Estimates for ideal, clean interfaces

We ran ML-estimated r2SCAN+rVV10 on an Im3̄m Mo(111)/P3̄m1 Sc₂C(0001) stack and found that its work of separation is 3 J/m².
When In(101) on ZrSiO4(100) (zircon structure) is calculated with ML-estimated r2SCAN+rVV10 (remark: this method failed a lab check: a work of adhesion's change between two substrates), the work of separation is 0.6 J/m².
When a R3m MoS₂(0001)/Pnma ThS₂(001) stack is calculated with ML-estimated r2SCAN+rVV10, the work of separation is 0.4 J/m².
We ran ML-estimated r2SCAN+rVV10 on a Pm3̄m NbIr₃(110)/Pm3̄m SrTiO₃(110) stack (remark: this method failed a lab check: work of separation) and found that its work of separation is 2.4 J/m².
We ran ML-estimated r2SCAN+rVV10 on a C2/c Cu₆Sn₅(001)/Pm3̄m Cu₃Au(110) stack and found that its work of separation is 2.7 J/m².
We ran ML-estimated r2SCAN+rVV10 on a Fm3̄m NbC(100)/P6₃/mmc CuS(0001) stack and found that its work of separation is 1.7 J/m².
We ran ML-estimated r2SCAN+rVV10 on a Pm3̄m AuZn(110)/Pnnm PtO₂(100) stack (remark: this method failed a lab check: work of separation) and found that its work of separation is 3.1 J/m².
When Cmmm Ta5B6(010) on P4/mbm Hf3Si2(100) is calculated with ML-estimated r2SCAN+rVV10, the work of separation is 4.4 J/m².